Estimates from a network trained on simulations for possibly hypothetical materials

MoCuO (Amm2) by ML-r²SCAN -> cohesive energy 4.97 eV per atom
AlGa3P4 (P-43m), at 300 K by ML-r²SCAN -> isochoric volumetric heat capacity 1.75 MJ/(m³ K)
zinc phosphorus triselenide (Pm-3n) by ML-r2SCAN and r2SCAN+rVV10 -> lattice contribution to the permittivity ε_latt 8.1
AlIr5Ge (P4/mmm) by ML-r²SCAN -> hydrostatic bulk modulus 273 GPa